Estimated by a model fitted to DFT

α-quartz SiO2, Cu_i-Na_i pair by ML-estimated HSE06 (remark: shallow levels aren't counted) -> ε(0/-2) − E_V 7.69 eV